{"formula": "orthorhombic C₂H₆Br₂Se", "sg": "P2₁2₁2₁, orthorhombic", "xc": "ML-r²SCAN+rVV10 shifted to the HSE06 gap", "estimated absorption threshold measured from the band-gap energy [eV]": 0.060}
{"formula": "C5H8IN5O6", "sg": "P-1", "xc": "ML-r²SCAN+rVV10 shifted to the HSE06 gap", "estimated absorption threshold measured from the band-gap energy [eV]": 0.078}
{"formula": "monoclinic C₄H₄Al₂Cl₆N₂", "sg": "P2₁/c, monoclinic", "xc": "ML-r²SCAN+rVV10 shifted to the HSE06 gap", "estimated absorption threshold measured from the band-gap energy [eV]": 0.041}
{"formula": "rhombohedral Ba₃Bi₂Se₂O₄", "sg": "R3̄m, rhombohedral", "xc": "ML-r²SCAN shifted to the HSE06 gap with spin–orbit coupling", "estimated absorption threshold measured from the band-gap energy [eV]": 0.081}
{"formula": "monoclinic KAgBe₂F₆", "sg": "C2/c, monoclinic", "xc": "ML-r²SCAN shifted to the HSE06 gap", "estimated absorption threshold measured from the band-gap energy [eV]": 1.045}
{"formula": "tetragonal lithium gallium disulfide (LiGaS₂)", "sg": "I4̄2d, tetragonal", "xc": "ML-r²SCAN+rVV10 shifted to the HSE06 gap", "estimated absorption threshold measured from the band-gap energy [eV]": 0.112}
{"formula": "NaTlBa2O4", "sg": "Pmmm", "xc": "ML-r²SCAN shifted to the HSE06 gap", "estimated absorption threshold measured from the band-gap energy [eV]": 0.677}
{"formula": "triclinic In₂ThBr₆", "sg": "P1̄, triclinic", "xc": "ML-r²SCAN+rVV10 shifted to the HSE06 gap", "estimated absorption threshold measured from the band-gap energy [eV]": 0.181}